These calculated values have been blurred a little, so none is exact.

What does approximate r²SCAN give for the energy of an interstitial in Si away from the interface, relative to the main interface site of Br as an interstitial at the interface of Si0.75Ge0.25 on Si(001) (1.69×10¹⁴ per cm²) (remark: the alloy is an ordered stand-in)? 0.2 eV.
The approximate r²SCAN energy of an interstitial in Ge away from the interface, relative to the main interface site for the Br interstitial at the interface between the Ge layer and the underlying Si₀.₂₅Ge₀.₇₅(001) (1.59 x 10^14 cm^-2) (remark: the alloy is an ordered stand-in) is 1.73 eV.
For the E(P site, 7th In₀.₅Ga₀.₅P atomic layer) − E(main interface site) for the In₀.₅Al₀.₅P/In₀.₅Ga₀.₅P(001) heterostructure with an interfacial P atom replaced by N (1.55 x 10^14 cm^-2), the approximate r²SCAN value is 0.59 eV.
The approximate r²SCAN functional places the E(In site, bulk InP) − E(main interface site) for magnesium substituted for gallium or indium at the interface between In₀.₅Ga₀.₅As and the InP(001) substrate (1.43 x 10^14 cm^-2) at about 0.2 eV.
As for the Si₀.₇₅Ge₀.₂₅/Si(001) heterojunction with Zn on an interfacial Ge or Si site (1.69 x 10^14 cm^-2) (remark: the alloy is an ordered stand-in), the dopant energy on the Si lattice site in the second Si₀.₇₅Ge₀.₂₅ atomic layer from the interface, relative to the primary interface site with approximate r²SCAN comes out at about 0.02 eV.
Evaluating the energy for Ge-site substitution in the second atomic layer of Ge with respect to the main interfacial site for Zn_Ge at the GaAs/Ge(001) heterointerface (1.55 x 10^14 cm^-2) with approximate r²SCAN gives 0.64 eV.
The approximate r²SCAN prediction for the relative energy when substituting for Ge in the bulk-like region of Ge (main interface site = 0) of Sb_Ge at the GaAs/Ge(001) heterointerface (1.55 x 10^14 cm^-2) is about 0.12 eV.
Evaluating the E(N site, bulk GaN) − E(main interface site) for the Al₀.₂₅Ga₀.₇₅N/GaN(0001) heterostructure with an interfacial N atom replaced by C (2.85 x 10^14 cm^-2) with approximate r²SCAN gives about 0.00 eV.
The predicted relative energy when substituting for Si in the bulk-like region of Si (main interface site = 0) for the Si₀.₅Ge₀.₅/Si(111) heterojunction with Se on an interfacial Ge or Si site (1.95 x 10^14 cm^-2) (remark: the alloy is an ordered stand-in), using approximate HSE, is 0.0 eV.
Within the approximate r²SCAN approximation, the dopant energy on the Si lattice site in the second Si₀.₇₅Ge₀.₂₅ atomic layer from the interface, relative to the primary interface site for the Si₀.₇₅Ge₀.₂₅/Si(001) heterojunction with Sb on an interfacial Ge or Si site (1.69 x 10^14 cm^-2) (remark: the alloy is an ordered stand-in) takes the value 0.0 eV.
Q: What is the approximate r²SCAN energy for Si-site substitution in the second atomic layer of Si with respect to the main interfacial site for Zn in place of Si at the interface of GaP on Si(001) (1.69×10¹⁴ per cm²)? A: about 0.56 eV.
For the energy of an interstitial in Si away from the interface, relative to the main interface site of the H interstitial at the interface between Si₀.₇₅Ge₀.₂₅ and the Si(001) substrate (1.69 x 10^14 cm^-2) (remark: the alloy is an ordered stand-in), approximate HSE yields about 0.0 eV.
The approximate r²SCAN value of the energy with respect to the main interfacial site when replacing Si in the first atomic layer of silicon for Zn in place of Ge or Si at the interface of Ge on Si(111) (1.95×10¹⁴ per cm²) is 0.54 eV.
Approximate r²SCAN puts the energy at the substitutional site in the third Si atomic layer relative to the main interface site for Pb_Si at the GaP/Si(001) heterointerface (1.69 x 10^14 cm^-2) at 0.08 eV.
The relative energy E_rel at the aluminum site in the 1st atomic plane of AlAs (main interface site taken as zero) for germanium substituted for aluminum or gallium at the interface between AlAs and the GaAs(001) substrate (1.56 x 10^14 cm^-2), according to approximate HSE, is about -0.03 eV.
Result for O as an interstitial at the interface of Si0.75Ge0.25 on Si(110) (1.19×10¹⁴ per cm²) (remark: the alloy is an ordered stand-in), approximate HSE level, interstitial energy in the Si₀.₇₅Ge₀.₂₅ interior with respect to the main interface site: about 0.0 eV.
